Formula	Space group	Method	Density of states at the Fermi energy [per eV per atom]
Pd₂MgIr₂	C2/c	ML-DFT (r2SCAN)	0.73
Sn2TeS	R-3m	ML-r2SCAN+rVV10	0.0080
Ni₄Pt	Imma	ML-DFT (r2SCAN)	1.13
MgPdAl₂	Cmcm	ML-DFT (r2SCAN)	0.313
Sr₂CaLa₆Ga₂₇	C2	ML-DFT (r2SCAN)	0.322
Nb₂ZrGa	P4/mmm	ML-DFT (r2SCAN)	0.82
Hf₃Re₂Ag	P4/mmm	ML-DFT (r2SCAN)	0.591
SrBiNiO₄	I4mm	ML-r2SCAN+U	0.128